ML-r²SCAN+rVV10 with HSE06 band edges gives a cubic ZnSe(100)/orthorhombic SrBi2Ta2O9(100) stack a valence offset (film less substrate) of 2.2 eV. ML-r²SCAN+rVV10 with HSE06 band edges gives Pa-3 MgTe2(100) on Pnma Ba3GeO(010) a valence offset (film less substrate) of -1.1 eV. ML-r²SCAN+rVV10 with HSE06 band edges predicts that a triclinic HfZrO4(001) [baddeleyite (001)]/tetragonal CaZnF4(001) stack has a valence offset (film less substrate) of 2.2 eV. ML-r²SCAN+rVV10 with HSE06 band edges predicts that a rhombohedral RbYS2(11-20)/monoclinic Sc2Si2O7(010) stack has a valence offset (film less substrate) of 2.2 eV. ML-r²SCAN+rVV10 with HSE06 band edges gives a monoclinic GdNbO4(110)/cubic Si(100) stack, fit 4 (remark: 4f levels left out) a valence offset (film less substrate) of -3.6 eV. ML-r²SCAN+rVV10 with HSE06 band edges gives a trigonal BaMg2Sb2(0001)/cubic CdS(110) stack a valence offset (film less substrate) of 1.3 eV. ML-r²SCAN+rVV10 with HSE06 band edges predicts that a cubic CsCl(100)/cubic C(100) stack has a valence offset (film less substrate) of -0.7 eV. ML-r²SCAN+rVV10 with HSE06 band edges predicts that an orthorhombic CdP2(010)/cubic K2S(110) stack has a valence offset (film less substrate) of 1.4 eV.